amorphous As33Ga6Bi61; ML-DFT (r2SCAN) (remark: a learned potential made the glass); static relative permittivity εr 32.3
RhPdPt2 in P4/mmm; ML-DFT (r2SCAN); ωp 7.10 eV
(103) IrPd2Ge2 surface in I4/mmm; ML-RPBE; DFT-RPBE adsorption energy E_ads of H -0.22 eV
La3Ir2Sn in Pnma, (001) surface; ML-DFT (r2SCAN); DFT-r2SCAN adsorption energy of atomic nitrogen -1.26 eV
KNaLi2ZrS4 in P-3m1; ML-r2SCAN+rVV10; effective mass of electrons 0.78 mₑ
Zr dissolved in Co at 900 K; ML-DFT (r2SCAN); grain-boundary segregation free energy ΔG_seg -0.97 eV
(041) KBa2HfTe5 surface in Cmcm; ML-r2SCAN+rVV10; surface formation energy 0.40 J/m2
Ce4Y4PbO15 in C2/c; ML-r2SCAN+rVV10; predicted band gap 1.53 eV
Rb4HfSe4 in P42/nmc; ML-r2SCAN+rVV10; predicted band gap 3.10 eV
BaTiO3/Ag0.5K0.5TaO3 heterojunction grown on Sr0.5Pb0.5Sn0.75Ti0.25O3(001); an ML model of a dielectric-dependent hybrid with spin–orbit coupling (remark: this method failed a lab check); band offset VBM(BaTiO3) − VBM(K0.5Ag0.5TaO3) 0.12 eV
CuAl2/InP(001); ML-r2SCAN with HSE06 band edges (remark: this method failed a lab check); n-type SBH 0.25 eV
Ge2Te3 in C2/m; ML-r2SCAN and r2SCAN+rVV10; static relative permittivity 12.3
Ir3Co on top of a-ZrO2; ML-DFT (r2SCAN) (remark: a learned potential made the glass); unrelaxed work of separation 2.02 J/m2
Mo(111)/monolayer SnSe2 junction; ML-r2SCAN+rVV10; unrelaxed work of separation W_sep 6.47 J/m2
Sm3RuO7 in Amm2; ML-DFT (r2SCAN); effective mass of electrons 2.35 mₑ
OsB2/AlGaAs2(110); ML-DFT (r2SCAN); specific interfacial energy 1.56 J/m2